Machine-learning estimates.

ML-r2SCAN+rVV10 run on TaSe2 contact to 1L SnS2 finished: unrelaxed work of separation = 0.24 J/m²